Ca2FeOsO6 (Pca21, no. 29), at 300 K | ML-r2SCAN+U | isotopically pure lattice thermal conductivity 4.4 W/m·K
CaTlCr2InF11 (C2), at 300 K | ML-r2SCAN+U | isotopically pure lattice thermal conductivity 0.80 W/m·K
LiScS2 (P3m1, no. 156), at 300 K | ML-r2SCAN | isotopically pure lattice thermal conductivity 10.4 W/m·K
BiAlWO6 (Pna21), at 300 K | ML-r2SCAN | isotopically pure lattice thermal conductivity 3.06 W/m·K
Cs5RbAu2Bi2As2 (Cm, no. 8) | ML-r2SCAN+rVV10 | κ_L (avg., isotopically pure, 300 K, r2SCAN-BTE) 0.318 W/m·K
Li2InAlSe4 (I-4, no. 82) | ML-r2SCAN+rVV10 | κ_L (avg., isotopically pure, 300 K, r2SCAN-BTE) 7.3 W/m·K
P4Se3 (P63), temperature: 300 | ML-r2SCAN+rVV10 | κ_L (avg., isotopically pure, 300 K, r2SCAN-BTE) 1.25 W/m·K
PbAl4O7 (C2/c), at 300 K | ML-r2SCAN | isotopically pure lattice thermal conductivity 5.2 W/m·K
Al4V2In6O19 (P-1, no. 2) | ML-r2SCAN | κ_L (avg., isotopically pure, 300 K, r2SCAN-BTE) 5.2 W/m·K
BaSr3Si16S36 (P1, no. 1) | ML-r2SCAN | κ_L (avg., isotopically pure, 300 K, r2SCAN-BTE) 0.67 W/m·K
AgYPo2 (P-421m, no. 113) | ML-r2SCAN | κ_L (avg., isotopically pure, 300 K, r2SCAN-BTE) 0.87 W/m·K
Ba2SrCa2W2O11 (R-3), at 300 K | ML-r2SCAN | isotopically pure lattice thermal conductivity 1.59 W/m·K